Output of a DFT surrogate for known or invented materials.

- MgTaPd$_{6}$ in P4/mmm: ML-r²SCAN bulk modulus B$_{0}$ 178 GPa
- Cr$_{4}$TaO$_{8}$ in C2/m: ML-r²SCAN bulk modulus B$_{0}$ 159 GPa
- Co$_{2}$In$_{3}$Ra$_{3}$ in R$\bar{3}$: ML-r²SCAN bulk modulus B$_{0}$ 27 GPa
- VZn$_{2}$ in I4/mmm: ML-PBEsol bulk modulus B$_{0}$ 139 GPa